Estimates, from a fitted model

# ML-estimated bulk modulus K [GPa]; ML-estimated thermal conductivity λ [W/(m K)]
Cs2SrReH11 | 17 1.2
Ir$_4$Ga$_5$ | 200 16
Cr2SnSe4 | 57 1.4
GaAgGe$_2$O$_6$ | 120 3.0
Sc$_2$O | 120 12
Lu$_3$PrO$_6$ | 160 3.1
MnB$_3$H$_{11}$ | 17 2.9
KNi$_2$O$_6$ | 55 6.2
CaPd(GeO$_3$)$_3$ | 100 3.2
CeGeO$_4$ | 170 8.0
Cr4Co2C | 210 4.7
Ag$_{2.7}$Li$_{0.3}$AlF$_6$ | 64 1.0
BaNi(SiO$_3$)$_2$ | 80 2.8
Mo0.96Ta0.04 | 260 130
TlSi | 43 17
PBO$_3$ | 22 9
CaFe$_2$As$_{1.77}$P$_{0.23}$ | 67 2.9
ZnGeO$_3$ | 200 7.2
Al0.89B1.94Rh0.06 | 180 100
CHf2Zr | 140 22
AsPd | 120 19
Li$_3$P$_5$Pt$_9$ | 160 12
Ge0.85Sn0.15 | 71 5.2
EuBr$_2$ | 29 1.0